Q: What does ML-r²SCAN+rVV10 with HSE06 band edges give for I4/mmm WSi2(001) on P21/c NdPO4(010) (remark: this method failed a lab check; 4f levels left out)?
A: The barrier height ΦBn is 2.90 eV.